Source of all values: a machine-learned model estimating the named method's output, not calculations or measurements. Some random noise has been added.

In this work, the complex binding energy for neutral pair from neutral constituents (> 0 is attractive) for Mn on Ga's site next to Sr on Ga's site in zinc-blende GaP (F-43m) at the ML-HSE level is 0.8 eV.
The binding energy Eb (neutral defects, positive if bound) for Mg at the Ge position neighboring interstitial Ta in rutile germanium oxide, according to ML-HSE, is about 6.0 eV.
Going by ML-HSE, the binding energy of the complex (neutral pair from neutral constituents, energy released on pairing) for B on La's site next to interstitial Ni in hexagonal La2O3 (P-3m1) should be 2.2 eV.
The predicted binding energy (positive if they attract) (between neutral defects) for the Ge-Fe pair (Ge_La–Fe_i) in rhombohedral LaAlO3 (R-3c), using ML-HSE, is 2.75 eV.
The ML-r²SCAN data give the work of adhesion (energy per area to part the interface into relaxed surfaces, leaving the impurity where the energy is lower) for the interface between Ni (111) and rutile-type SnO2 (110) containing 1/2 ML of oxygen (remark: not checked against measurements) as 0.6 J/m².
As for interstitial nickel at the SiGe (001) face beneath a layer of YAs (remark: an idealized interface), the bulk-to-interface transfer energy (dopant energy at the best interface site minus that in the semiconductor) with ML-r²SCAN comes out at -1.5 eV.
For reference, the ML-HSE association energy (> 0 is attractive) for neutral pair from neutral constituents for Scᵢ-S_{O} in alpha-Al₂O₃ (#167) is about 0.0 eV.
The ML-HSE number for the sequential binding energy (energy with which the preformed neutral cluster holds one further neutral interstitial) of a vacant site bordered by one S in substitutional positions in Ge (germanium) with the sodium interstitial attached is 2.10 eV.
For the Cr_i-Na_i complex in zinc-blende SiGe (#216, an ordered alloy), the binding energy (positive if they attract) (between neutral defects) at the ML-HSE level of theory is about 0.81 eV.
Turning to a complex of substitutional Co and a Cu interstitial defect (Co_Ge–Cu_i) in germanium, the ML-HSE binding energy (neutral pair from neutral constituents, positive = bound) amounts to 1.52 eV.
The value we adopt for the ML-r²SCAN best-site segregation energy of germanium on a host lattice site located at the Si (111)/MoNi4 boundary (remark: an idealized interface) is 0.1 eV.
